Values estimated by a neural network (not simulated directly).

With ML-r²SCAN, we obtain for amorphous SiO2/HfO2 with an oxide layer of 75% Al and 25% Hg (remark: a learned potential made the glass; this method failed a lab check; the HfO2 is largely crystalline) a ΔVth of -0.336 V.